These calculated values have been blurred a little, so none is exact.

For reference, the approximate r2SCAN+rVV10 ideal work of separation for Fm-3m Co2MnSn (111) deposited on P-3m1 Ac2O3 (0001) (remark: this method failed a lab check: work of separation) is 2.37 J/m^2.
Within the approximate r2SCAN+rVV10 approximation, the ideal work of separation for I4/mmm Mn2Au(001) on Fm-3m MgO(100) (remark: this method failed a lab check: work of separation) takes the value 0.63 J/m^2.
With exchange and correlation described by approximate r2SCAN+rVV10, the ideal work of separation for I4/mmm HfH2(101) on P63/mmc Zn(0001) is 1.18 J/m^2.
In this work, the ideal work of separation for R-3c PrAlO3 (11-20) deposited on C2/m SrBi2O4 (100) at the approximate r2SCAN+rVV10 level is 0.87 J/m^2.
Evaluating the ideal work of separation for Pm-3m Sc3InN (100) deposited on Cmcm NiB (010) with approximate r2SCAN+rVV10 gives 2.4 J/m^2.
Approximate r2SCAN+rVV10 ideal work of separation for Pnma PtGe (001) deposited on Cmc21 SrBi2Ta2O9 (100) (remark: this method failed a lab check: work of separation): about 0.89 J/m^2.
When P21/c La2SiO5(10-1) on P-3m1 HfS2(0001) is treated with approximate r2SCAN+rVV10, the ideal work of separation is about 0.50 J/m^2.
For C2/c SrAl4O7 (001) deposited on I-42d CuInTe2 (110), the ideal work of separation at the approximate r2SCAN+rVV10 level of theory is about 0.56 J/m^2.
Density functional theory with approximate r2SCAN+rVV10 puts the ideal work of separation for Pnma PrScO3 (001) deposited on Fm-3m PbS (110) at about 1.40 J/m^2.
Entry for the interface between Pd (001) and NaTaO3 (001) (remark: this method failed a lab check: a work of adhesion's change between two substrates): approximate r2SCAN+rVV10 ideal work of separation = about 1.28 J/m^2.
For I-42d MgGeAs2(001) on I-42m Cu2CdGeTe4(001), we find the approximate r2SCAN+rVV10 ideal work of separation to be 0.1 J/m^2.
The predicted ideal work of separation for R-3m BaSiF6(11-20) on P-3m1 Mg3Sb2(0001), using approximate r2SCAN+rVV10, is about 1.0 J/m^2.
The ideal work of separation for Pnnm InS(101) on R-3m B6As(01-12), according to approximate r2SCAN+rVV10, is 2.5 J/m^2.
Modelling the interface between Pd (001) and LaPO4 (010) (remark: this method failed a lab check: a work of adhesion's change between two substrates) with approximate r2SCAN+rVV10, one finds that the ideal work of separation is 0.47 J/m^2.
For the interface between Cu (001) and PbWO4 (001) (remark: this method failed a lab check: a work of adhesion's change between two substrates), we find the approximate r2SCAN+rVV10 ideal work of separation to be 0.66 J/m^2.
The approximate r2SCAN+rVV10 data give the ideal work of separation for Cmcm NbB (010) deposited on P63mc CdS (10-10) (remark: this method failed a lab check: work of separation) as about 2.4 J/m^2.
If you need the ideal work of separation for I41/a SrZnF4(001) on P42/nmc ZrO2(100), approximate r2SCAN+rVV10 gives 1.76 J/m^2.
Estimated ideal work of separation for Ag(001) on Bi2O3(010) (bismite structure) (remark: this method failed a lab check: a work of adhesion's change between two substrates) (approximate r2SCAN+rVV10): about 0.5 J/m^2.
